Machine-learning estimates, not calculations

diamond cubic Si, complex of a Mn_Si substitution and a Co interstitial by ML-predicted HSE06 -> energy released by the reaction Mn_Si(-1) + Co_i(+1) → Mn_Si–Co_i(0) 1.03 eV
monoclinic ZrO2, diffusing N interstitials in the +5 charge state by ML-predicted HSE06 -> kinetic barrier to long-range diffusion 1.73 eV
HfO2 (Pca21), Ni at an interstitial site in the first coordination shell of Ni occupying one Hf site by estimated HSE06 -> binding energy with the Fermi level at mid-gap 1.29 eV
4H-SiC, single Mg atom replacing Si paired with a single Ag atom replacing C at nearest-neighbour distance by estimated HSE06 (remark: shallow levels aren't counted) -> transition level below conduction band (-1/-2) 0.95 eV
alpha-Al2O3, La replacing an Al atom paired with substitutional Si on the O sublattice by ML-predicted HSE06 -> binding energy (positive if they attract) (La_Al(0) + Si_O(+2) → La_Al–Si_O(+2)) 1.89 eV
α-quartz SiO2, extra N atom between lattice sites immediately neighbouring an extra F atom between lattice sites by ML-HSE06 -> defect-pair binding energy for F_i(-1) + N_i(+1) → F_i–N_i(0) 2.6 eV